{"compound": "Ce2SF4", "space_group": "R-3m", "method": "ML-r2SCAN+U", "shear modulus G [GPa]": 45.7}
{"compound": "dysprosium indium selenide Dy3InSe2", "space_group": "Immm", "method": "ML-r2SCAN+rVV10", "shear modulus G [GPa]": 42.9}
{"compound": "NaBr", "space_group": "Fm-3m", "method": "ML-r2SCAN meta-GGA", "shear modulus G [GPa]": 13.6}
{"compound": "SrBa2KPOTe", "space_group": "Imm2", "method": "ML-r2SCAN+rVV10", "shear modulus G [GPa]": 20.5}
{"compound": "RaZnC4N4", "space_group": "P42mc", "method": "ML-DFT (PBEsol)", "shear modulus G [GPa]": 6.9}
{"compound": "gallium niobium oxide Ga3NbO6", "space_group": "R3", "method": "ML-r2SCAN+U", "shear modulus G [GPa]": 65}
{"compound": "ruthenium nickel copper germanide RuNiCuGe2", "space_group": "P3m1", "method": "ML-r2SCAN meta-GGA", "shear modulus G [GPa]": 56}
{"compound": "Na5Y8C7Se3S3", "space_group": "R-3m", "method": "ML-r2SCAN meta-GGA", "shear modulus G [GPa]": 41.4}
{"compound": "Ti-Ca-Zn compound Ti2Ca2Zn15", "space_group": "P4mm", "method": "ML-r2SCAN meta-GGA", "shear modulus G [GPa]": 39.0}
{"compound": "Mg-Ir-Rh-Ag compound Mg3Ir2RhAg3", "space_group": "P-62m", "method": "ML-r2SCAN meta-GGA", "shear modulus G [GPa]": 48.6}
{"compound": "La5Au2Bi", "space_group": "P-1", "method": "ML-r2SCAN meta-GGA", "shear modulus G [GPa]": 15.1}
{"compound": "Ba-Sr-La compound BaSr3La3", "space_group": "R-3m", "method": "ML-r2SCAN meta-GGA", "shear modulus G [GPa]": 9.0}